Estimates, from a fitted model

Columns: ML-estimated formation enthalpy [eV/atom]; ML-estimated isotropic shear modulus [GPa]; ML-estimated compression modulus [GPa]; ML-estimated volume per atom [Å³]; ML-estimated modulus of elasticity [GPa]
TbOF: -4.21 70 140 13.45 181
NiH6TeO7: -1.12 30.4 50 8.51 76
I₁₇NiTa₃: -0.48 7.3 12 37.9 18.9
Pt5As3: -0.33 43.6 190 16.23 120
HgBi₃Cl₉Br₂: -0.92 8.7 21 28.8 22.8
Ca-Pd compound Ca₂Pd: -0.54 15.5 40 27.8 40.6
AgCu₂Se₂ (silver copper selenide): -0.16 17.9 66 18.93 48.4
Ba-Pd compound Ba₂Pd: -0.44 7.0 18 40.8 18.7